In place of calculations or measurements, all entries below give a machine-learned model's estimate of what the named method would yield. Some random noise has been added.

If you need the complex binding energy (sum of the two neutral formation energies minus that of the neutral pair) for N at a site normally held by Ge with the Hf interstitial as its nearest neighbour in SiGe (F-43m), estimated HSE06 gives 2.89 eV.
Here the binding energy for the first-neighbour pair formed by Hf at an interstitial site and Bi occupying one Ge site in SiGe (F-43m) (remark: all defects neutral) is given by estimated HSE06 as 0.55 eV.
The predicted neutral-pair binding energy (positive when the pair is more stable than its separate neutral parts) for B at an interstitial site and Cu occupying one Ge site on neighbouring sites in germanium, using estimated HSE06, is 2.7 eV.
With estimated HSE06, the trap binding energy (last interstitial only, all species neutral, positive if trapped) for the defect in germanium made by adding an extra Mo atom between lattice sites to the vacancy-centred Sn4V cluster is 1.9 eV.
At the estimated HSE06 level, the binding energy of the added interstitial for the Nb_i defect trapped by a monovacancy with two B substituted in its first shell in Ge (remark: all defects neutral) is 4.7 eV.
Based on estimated HSE06, the neutral-interstitial binding energy for the Zn interstitial trapped by the vacancy-dopant cluster C3V in Ge is estimated at 4.7 eV.
The estimated HSE06 prediction for the neutral-state binding energy of Ge with substitutional W on the Ge site sitting right next to one H atom in place of a host Ge atom is 2.05 eV.
Our estimated HSE06 estimate of the neutral binding energy (referenced to the two isolated neutral defects, positive if pairing is favoured) for the 1NN complex of substitutional Cr on the Ge site with Sn occupying one Si site in SiGe, ordered as zinc blende (the real alloy is random) is about 0.6 eV.
Next is the complex formed when an interstitial Cr atom joins the AlV cluster in Si (Fd-3m), where estimated HSE06 puts the trapping energy (energy released when the neutral cluster binds one more neutral interstitial) at about 2.5 eV.
Using estimated HSE06, we find that the interstitial detachment energy (cost of moving the added interstitial far from the cluster, all species neutral) for interstitial C bound to the Se2V complex in germanium is about 1.71 eV.
The estimated HSE06 interstitial trapping energy (energy before capture minus energy after, neutral charge states throughout) for the complex formed when one Hf atom in an interstitial position joins the vacancy-dopant cluster Be4V in Si is 2.51 eV.
This section concerns Ru at a site normally held by Ge in the first coordination shell of a substitutional W atom in germanium, whose association energy (energy released on pairing, with all species neutral) in estimated HSE06 is 1.0 eV.
When the Co interstitial bound to the Te3V cluster in Ge (Fd-3m) is treated with estimated HSE06, the interstitial detachment energy (cost of moving the added interstitial far from the cluster, all species neutral) is 1.99 eV.
